Machine-learning estimates, not calculations

crystal & theory & work of separation [J/m²] \\
\hline
BaI₂(100) [Pnma] on top of HfO₂(010) [Pbca] & ML-r2SCAN+rVV10 & 1 \\